# Neural-network predictions for known or invented materials (not simulated directly)

Formula & Space group & Functional & 12 component of the elastic stiffness tensor in Voigt notation [GPa] \\
\hline
orthorhombic LaHfGa$_2$Cu$_2$Ni$_2$ & #67 & ML-r2SCAN meta-GGA & 82 \\